formula, space group, functional, photovoltaic efficiency limit of a 0.5 μm film from direct optical transitions [%]
C3H19SbNa2O12P2, P-1, ML-r2SCAN+rVV10 shifted to the HSE06 gap, 0
Sn20H20AgF6N4P, I-4, ML-r2SCAN+rVV10 shifted to the HSE06 gap, 13
GdRbI4, C2/m, ML-r2SCAN+rVV10 shifted to the HSE06 gap, 1
HoMoO4Cl, C2/m, ML-r2SCAN shifted to the HSE06 gap, 0
ZrVCa2O7, I-42m, ML-r2SCAN+U shifted to the HSE06 gap, 1
C9H6N2OSe2, P-1, ML-r2SCAN+rVV10 shifted to the HSE06 gap, 12
Na3NbO4, Fmmm, ML-r2SCAN shifted to the HSE06 gap, 0
Ag(XeF2)2(PF6), I4/mcm, ML-r2SCAN+rVV10 shifted to the HSE06 gap, 6
CsRbGeCl4, I4mm, ML-r2SCAN+rVV10 shifted to the HSE06 gap, 23
Re2SeS3, Imm2, ML-r2SCAN shifted to the HSE06 gap, 20
Sn2FeCrO6, P21/m, ML-r2SCAN+U shifted to the HSE06 gap, 13
SrSnPbSe4, Cm, ML-r2SCAN+rVV10 shifted to the HSE06 gap, 21
CoZr4(PO4)6, R-3, ML-r2SCAN+U shifted to the HSE06 gap, 0
orthorhombic CaBi4Ti4O15, -, ML-r2SCAN shifted to the HSE06 gap + spin-orbit coupling, 0
Rb2PbGeO4, Pmmn, ML-r2SCAN shifted to the HSE06 gap, 0
Ba2PdF8, Imm2, ML-r2SCAN shifted to the HSE06 gap, 0
Li3Dy(FeO3)2, P21/c, ML-r2SCAN shifted to the HSE06 gap, 1
RbSr2IO6, P21/c, ML-r2SCAN shifted to the HSE06 gap, 0
HgU2I6, P-31m, ML-r2SCAN+rVV10 shifted to the HSE06 gap, 11
BiYBr6, C2, ML-r2SCAN shifted to the HSE06 gap + spin-orbit coupling, 2
KTlHg2Br4, I222, ML-r2SCAN+rVV10 shifted to the HSE06 gap, 1
Ba5Co3O13, P21, ML-r2SCAN+U shifted to the HSE06 gap, 27
KBr2, C2/m, ML-r2SCAN+rVV10 shifted to the HSE06 gap, 5
Rb3ScSb2, Ibam, ML-r2SCAN+rVV10 shifted to the HSE06 gap, 22